Properties predicted by machine learning for possibly hypothetical materials (not simulated directly):

When Cu3Au(111) on Sc2O3(110) (bixbyite structure) is calculated with ML-r2SCAN+rVV10 with HSE06 band edges, the electron barrier is 2.53 eV.
When Au(001) on SnO2(100) (rutile structure) is calculated with ML-r2SCAN+rVV10 with HSE06 band edges, the electron barrier is -0.38 eV.
When the GaMn/a-HfO2 interface is calculated with ML-r2SCAN (remark: a learned potential made the glass), the unrelaxed work of separation is 0.80 J/m².
We ran ML-DD-RSH-CAM on In on the Cd site (In_{Cd}) in Cd4BeSe5 (#82) (remark: further charges may be stable) and found that its transition level above valence band (+1/0) is 2.43 eV.
We ran ML-r2SCAN on the (110) surface of Y2Hf2O7 (C2/m) (from the bulk band edges) and found that its ionization energy is 7.10 eV.
When AlNbO4(110) with an AlSb(110) overlayer is calculated with ML-r2SCAN+rVV10 with HSE06 band edges, the valence offset (film less substrate) is 3.95 eV.
We ran ML-r2SCAN+rVV10 with HSE06 band edges on the In(101)–NaTaO3(001) (orthorhombic perovskite structure) interface and found that its electron barrier is 0.05 eV.
We ran ML-r2SCAN+rVV10 on amorphous Se50Sb36Te14 (remark: a learned potential made the glass) and found that its density is 5.32 g/cm³.
We ran ML-r2SCAN on CaAgMgF6 (#102) (evaluated at temperature T = 300 K) and found that its isotopically pure lattice thermal conductivity is 2.78 W/(m K).
When the MgSSe (Se fraction 0.75)/AlAs heterojunction (substrate: GaAs(001)) is calculated with ML-HSE06 + spin-orbit coupling (remark: this method failed a lab check), the hole barrier from the first layer into the second is -1.52 eV.
We ran ML-r2SCAN+rVV10 with HSE06 band edges on monolayer Sb2Te3 on Zn(0001) (remark: this method failed a lab check) and found that its electron barrier is -0.18 eV.
We ran ML-r2SCAN+rVV10 on (H3N)C2N2Cl3·5H2O (P-1) and found that its hole mass is 10.7 m_e.
When a (011)-oriented Tl2O2BrCl surface (#25) is calculated with ML-r2SCAN, the ionization energy is 7.47 eV.
We ran ML-r2SCAN on paired Y-on-V and V-on-Y antisites in YV2Fe10 (#71) (charge: 0) and found that its energy to exchange two nearby atoms is 1.79 eV.
We ran ML-HSE06 on C on Bi's site in TbBi2O4Br (P4/mmm) (remark: further charges may be stable; 4f levels left out) and found that its transition level above valence band (0/-1) is 1.78 eV.
We ran ML-r2SCAN+rVV10 on Al3Sc(111) on MoB(112) (α-MoB structure) (remark: this method failed a lab check) and found that its work of separation is 3.25 J/m².
When ScGa3O6 (#146) is calculated with ML-HSE06, the estimated band gap is 5.22 eV.
When a (01-13)-oriented EuY3Si3N3 surface (#164) is calculated with ML-r2SCAN, the surface energy is 1.14 J/m2.
When monolayer α-In2Se3 (tetrahedral In down) on Rh(100) is calculated with ML-r2SCAN+rVV10, the unrelaxed work of separation is 3.16 J/m².
When the (112) surface of NiIn3 (I4/mmm) is calculated with ML-r2SCAN, the work function is 4.13 eV.
When a Nd-on-Pd substitution in PdLi2O2 (#71) is calculated with ML-r2SCAN with HSE06 band edges (remark: further charges may be stable; 4f levels left out), the transition level above valence band (+1/0) is 2.17 eV.
We ran ML-r2SCAN on K2Ca2Si2O7 (P-31m) and found that its electronic permittivity is 2.79.
We ran ML-G0W0 with spin-orbit coupling on Ga3SbSe3 (#160) and found that its estimated band gap is 1.12 eV.
When Y3HfCdAg3O9 (#2) is calculated with ML-HSE06, the estimated band gap is 3.36 eV.